Surrogate-model predictions (not calculations):

[an ML model of the study of adsorption in HSE06+D4 (starting from r2SCAN+rVV10's structures)] PdTe2 (space group P-3m1), (10-14) surface: CO adsorption energy (HSE06+D4) = -0.36 eV
[ML-r2SCAN on a learned potential's paths] Al2O4Ra (space group Imma), migration of the radium interstitial, ion charge: 2, path: the easiest: migration barrier E_m = 0.89 eV
[ML-r2SCAN on a learned potential's paths] TiAl3 (space group Pm-3m), Al migration by the interstitial mechanism, path: the easiest: migration barrier E_m = 0.29 eV
[ML-DFT (r2SCAN)] Bi3PSe2 (001) (space group C2/m): surface energy = 0.14 J/m^2